| Compound | Symmetry | Functional | Remark | Result |
|---|---|---|---|---|
| CeCu2Cl6 | R3 | ML-hybrid DFT (HSE06) | - | estimated band gap 1.53 eV |
| β-Al1.25In0.25Ga0.5O3/β-Al0.25In0.5Ga1.25O3 heterostructure on β-Al1.25Ga0.75O3(010) | - | an ML model of a dielectric-dependent hybrid + SOC | this method failed a lab check | valence band offset E_v(first layer) − E_v(second layer) -0.34 eV |